Rough figures, taken from calculations and perturbed at random

At the approximate HSE06 level, Al incorporated on the Hf sublattice adjacent to Sc incorporated on the Hf sublattice (AlHf–ScHf) in monoclinic HfO$_{2}$ in P2$_{1}$/c (remark: the host may rearrange around Al_Hf–Sc_Hf(0)) shows a binding energy E$_{b}$ (neutral pair from neutral constituents, positive means attraction) of 1.82 eV.